formula; space group; system; theory; remark; result
Cs₃Nb₃Sb₆Te₈; P4bm, tetragonal; -; ML-HSE06; -; predicted band gap 0.92 eV
SnSi4Se6O4; I-4; -; ML-HSE06; -; enthalpy of formation -1.36 eV/atom
La₄Cd₃Hf; I4/mmm, tetragonal; -; ML-r2SCAN; -; bulk resistivity at room temperature 106 micro-ohm cm
Sc₃GaO₆; R3̄, rhombohedral; (213̄4) slab; ML-r2SCAN; -; specific surface energy 1.47 J/m^2
In₀.₂₅Ga₀.₇₅As₀.₁₈₇₅Sb₀.₈₁₂₅/In₀.₅₆₂₅Al₀.₄₃₇₅As₀.₅₆₂₅Sb₀.₄₃₇₅ heterostructure, strained to InP (110); -; -; ML-HSE06 + SOC; this method failed a lab check; CBO (In₀.₅₆₂₅Al₀.₄₃₇₅As₀.₅₆₂₅Sb₀.₄₃₇₅ relative to In₀.₂₅Ga₀.₇₅As₀.₁₈₇₅Sb₀.₈₁₂₅) 0.06 eV
double perovskite Ca₂ScSbO₆; -; -; ML-r²SCAN, quasi-harmonic to first order; -; r2SCAN-calculated average linear thermal expansivity at T = 300 K 7.8 ×10⁻⁶ K⁻¹
Pt5Ge; Cmmm; (021) surface; ML-r2SCAN; -; specific surface energy 1.51 J/m^2
Li3Zn3GaAs4; P-43m; (100) surface; ML-r2SCAN; -; specific surface energy 0.63 J/m^2